Machine-learning estimates, not calculations

We ran ML-r²SCAN+rVV10 on hexagonal LiO(11$\bar{2}$0) deposited on orthorhombic YFeO$_3$(001) and found that its interface separation energy is 2.09 J/m^2.

When Ce(111) bonded to SrO-terminated SrTiO$_3$(001) is calculated with ML-r²SCAN+rVV10 (remark: this method failed a lab check: a work of adhesion's change between two substrates), the work of interfacial separation per unit area is 1.56 J/m^2.